Estimated by a model fitted to DFT

cubic NiMnSb(100)/cubic GaAs(110) by ML-estimated r2SCAN+rVV10 (remark: this method failed a lab check: work of separation) → work of separation 1.82 J/m²
cubic Ag3PO4(110)/tetragonal GeO2(110) by ML-estimated r2SCAN+rVV10 → work of separation 0.58 J/m²
Fm-3m MgO(100) on Fm-3m LaN(100) by ML-estimated r2SCAN+rVV10 → work of separation 0.56 J/m²
tetragonal W2B(101)/rhombohedral TlErS2(0001) by ML-estimated r2SCAN+rVV10 (remark: this method failed a lab check: work of separation) → work of separation 0.94 J/m²
film of Nb(110) on quartz-structured GeO2(0001) by ML-estimated r2SCAN+rVV10 (remark: this method failed a lab check: a work of adhesion's change between two substrates) → work of separation 2.06 J/m²
film of Cd(0001) on Sr2TiO4(001) by ML-estimated r2SCAN+rVV10 (remark: this method failed a lab check: a work of adhesion's change between two substrates) → work of separation 0.64 J/m²
hexagonal Ti(0001)/hexagonal BaAgSb(10-10) by ML-estimated r2SCAN+rVV10 (remark: this method failed a lab check: work of separation) → work of separation 1.53 J/m²
orthorhombic Co2Si(001)/rhombohedral GeTe(11-20) by ML-estimated r2SCAN+rVV10 (remark: this method failed a lab check: work of separation) → work of separation 2.22 J/m²